Machine-learning estimates, not calculations

Q: What does ML-estimated r2SCAN+rVV10 give for Zr(0001) on Sr-ended SrSnO3(010) (orthorhombic perovskite structure) (remark: this method failed a lab check: a work of adhesion's change between two substrates)?
A: The work of separation is 1.89 J/m².

Q: What does ML-estimated r2SCAN+rVV10 give for Fd-3m Si(110) on P-4m2 AlInP2(100) [zincblende (110)]?
A: The work of separation is 2.54 J/m².

Task: estimate the ML-estimated r2SCAN+rVV10 result for tetragonal Pt3Ge (101)/hexagonal La (0001).
Answer: work of separation 3.81 J/m²

Task: estimate the ML-estimated r2SCAN+rVV10 result for Pb(111) on O-ended PtCoO2(0001) (delafossite structure) (remark: this method has passed no lab check, and failed one on pairs that react).
Answer: work of separation 2.42 J/m²

Q: What does ML-estimated r2SCAN+rVV10 give for Cmmm Ta5B6(010) on R-3m As(0001)?
A: The work of separation is 1.39 J/m².

Task: estimate the ML-estimated r2SCAN+rVV10 result for hexagonal TaB2 (0001)/tetragonal La2O2Te (103) (remark: this method failed a lab check: work of separation).
Answer: work of separation 1.71 J/m²

Q: What does ML-estimated r2SCAN+rVV10 give for Ga(010) on TiC(110) (rock salt structure) (remark: this method has passed no lab check, and failed one on pairs that react)?
A: The work of separation is 3.34 J/m².

Task: estimate the ML-estimated r2SCAN+rVV10 result for cubic FeNi3 (111)/rhombohedral ZnGeO3 (0001) (remark: this method failed a lab check: work of separation).
Answer: work of separation 1.26 J/m²

Q: What does ML-estimated r2SCAN+rVV10 give for cubic YH2 (111)/hexagonal Ta2GaC (0001)?
A: The work of separation is 2.58 J/m².

Q: What does ML-estimated r2SCAN+rVV10 give for R-3m RbSmS2(0001) on I41/amd CaCrO4(100)?
A: The work of separation is 0.31 J/m².

Task: estimate the ML-estimated r2SCAN+rVV10 result for triclinic Ca2V2O7 (001)/tetragonal LaOF (100).
Answer: work of separation 0.92 J/m²

Task: estimate the ML-estimated r2SCAN+rVV10 result for tetragonal CoPt (101)/rhombohedral RbDyO2 (0001) (remark: this method failed a lab check: work of separation).
Answer: work of separation 0.48 J/m²

Q: What does ML-estimated r2SCAN+rVV10 give for oP10-CrB4 (101)/L10 MnPt (001)?
A: The work of separation is 3.86 J/m².

Task: estimate the ML-estimated r2SCAN+rVV10 result for rutile IrO2 (110)/enargite Cu3AsS4 (110) (remark: this method failed a lab check: work of separation).
Answer: work of separation 1.17 J/m²

Task: estimate the ML-estimated r2SCAN+rVV10 result for CeO2 (111) covered by Ni (111) (remark: this method failed a lab check: a work of adhesion's change between two substrates).
Answer: work of separation 1.87 J/m²

Task: estimate the ML-estimated r2SCAN+rVV10 result for hexagonal Hf2S (0001)/tetragonal BaTiO3 (100) (remark: this method failed a lab check: work of separation).
Answer: work of separation 3.32 J/m²

Q: What does ML-estimated r2SCAN+rVV10 give for P4/nmm Ta2Se(001) on Cmcm VB(111)?
A: The work of separation is 0.99 J/m².

Q: What does ML-estimated r2SCAN+rVV10 give for rhombohedral Ni3S2 (10-11)/D022 NbGa3 (001)?
A: The work of separation is 1.84 J/m².

Task: estimate the ML-estimated r2SCAN+rVV10 result for cubic Ir (111)/tetragonal BaMoO4 (101) (remark: this method failed a lab check: work of separation).
Answer: work of separation 0.78 J/m²

Task: estimate the ML-estimated r2SCAN+rVV10 result for tetragonal CoGa3 (100)/hexagonal Ho (0001).
Answer: work of separation 3.26 J/m²

Task: estimate the ML-estimated r2SCAN+rVV10 result for tetragonal MoO2 (101)/rhombohedral AgScO2 (0001) (remark: this method failed a lab check: work of separation).
Answer: work of separation 1.21 J/m²

Q: What does ML-estimated r2SCAN+rVV10 give for orthorhombic Ag3Sn (021)/tetragonal YPO4 (110) (remark: this method failed a lab check: work of separation)?
A: The work of separation is 0.48 J/m².

Task: estimate the ML-estimated r2SCAN+rVV10 result for fcc Ac (111)/fcc Cu (111).
Answer: work of separation 2.59 J/m²

Task: estimate the ML-estimated r2SCAN+rVV10 result for ReB2 (10−10) covered by Al3Sc (111) (remark: this method has passed no lab check, and failed one on pairs that react).
Answer: work of separation 4.26 J/m²